Estimates from a network trained on simulations for materials that may not exist (not calculations):

Calculations on paired Mn-on-Si and Si-on-Mn antisites in LuMn<sub>2</sub>SiN (space group Cmcm, No. 63) (charge: 0) with ML-r2SCAN yield a formation energy of a close antisite pair of 2.58 eV. With ML-r2SCAN, we obtain for Mn and Ni on each other's sites in MnNiGe (space group P-62m) (charge: 0) a formation energy of a close antisite pair of 0.79 eV. Calculations on paired Ca-on-Rh and Rh-on-Ca antisites in CaRh<sub>3</sub> (space group R-3m, No. 166) (charge: 0) with ML-r2SCAN yield a formation energy of a close antisite pair of 2.04 eV. Calculations on paired As-on-Fe and Fe-on-As antisites in Fe<sub>3</sub>Co<sub>3</sub>As (space group R-3m, No. 166) (charge: 0) with ML-r2SCAN+rVV10 yield a formation energy of a close antisite pair of 1.56 eV.